cubic CdS (F-43m), diffusion of interstitial sulfur, path: the easiest by ML-HSE06 on a learned potential's paths => migration barrier 0.5 eV
Ca in Co at 400 K by ML-r2SCAN meta-GGA => grain-boundary segregation free energy ΔG_seg -1.5 eV
glassy ZrSiON (17.6 at.% Zr, 16.9 at.% Si, 58.3 at.% O and 7.2 at.% N) by ML-r²SCAN+rVV10 (remark: a learned potential made the glass) => modulus of elasticity in tension 106 GPa
ScMgCCl (P63mc) by ML-r²SCAN and HSE06 => static dielectric constant 18
hexagonal La16Y8Mg9P3 (P63/mmc) by ML-r2SCAN meta-GGA => E_f -0.3 eV atom⁻¹
orthorhombic LaPtCd2 (Cmcm), neutral platinum monovacancy, Pt-rich limit by ML-r2SCAN meta-GGA => formation enthalpy 2.2 eV
amorphous Ta92Te8 oxide by ML-r²SCAN with HSE06's shift (remark: a learned potential made the glass; this method failed a lab check) => estimated optical gap E_opt from Tauc extrapolation 4.5 eV
monoclinic Sr7La4U2In2P14 (C2/m), absolute temperature 300 K by ML-r²SCAN+rVV10 => κL (isotopically pure) 4 W/m·K
Sr2ScInO4 (P-1) by ML-r²SCAN+U => E_f -2.9 eV atom⁻¹
Pm-3m MgAg(110) on I222 Ag2BaSnSe4(100) by ML-r²SCAN+rVV10 with HSE06 band edges (remark: this method failed a lab check) => electron barrier height 0.7 eV
monoclinic ordered WSe0.5S1.5 (Pm), thulium-for-tungsten substitution by ML-DD-RSH-CAM (remark: further charges may be stable; 4f levels left out) => (0/-1) CTL above the VBM 0.1 eV
amorphous Ge39As27S34 by ML-r²SCAN+D3 (remark: a learned potential made the glass) => form. energy -0.1 eV atom⁻¹
Ir(001) on ZrO2-ended BaZrO3(001) (cubic perovskite structure) by ML-r²SCAN+rVV10 with HSE06 band edges => electron barrier height 2.2 eV
ErSb(100)/SrCaSn(100), coincidence cell 3 by ML-r²SCAN+rVV10 with HSE06 band edges (remark: this method failed a lab check; 4f levels left out) => electron barrier height 0.7 eV
amorphous As37In14Se44S5 by ML-r²SCAN with HSE06's shift (remark: a learned potential made the glass; this method failed a lab check) => estimated optical gap E_opt from Tauc extrapolation 1.3 eV
rhombohedral GaSnF7 (R-3) by ML-HSE06 hybrid DFT => estimated bandgap 6.4 eV
orthorhombic C5H5ClN4 (Cmce) by ML-HSE06 hybrid DFT => estimated bandgap 3.9 eV
glassy zirconium silicon boron tellurium oxide (Zr0.35Si0.24B0.23Te0.18O1.885) by ML-r²SCAN+rVV10 (remark: a learned potential made the glass) => modulus of elasticity in tension 68 GPa
BeTe(001) covered by ScIr by ML-r²SCAN with HSE06 band edges (remark: this method failed a lab check) => electron barrier height 1.7 eV
tetragonal MgCd2Au2 (I4/mmm) by ML-r2SCAN meta-GGA => incompressibility 83 GPa
triclinic Sc17Ir6SbO36 (P1) by ML-DFT (PBEsol) (remark: without LO-TO splitting) => highest-frequency Γ mode without LO–TO splitting 681 cm⁻¹
amorphous Si91La9 oxynitride with 30% N by ML-r²SCAN+rVV10 (remark: a learned potential made the glass) => modulus of elasticity in tension 110 GPa
triclinic Bi7Na(O2)8 (P1) by ML-DFT (PBEsol) => incompressibility 86 GPa
triclinic C4H6N4O3S2 (P-1) by ML-r²SCAN+rVV10 => estimated bandgap 3.0 eV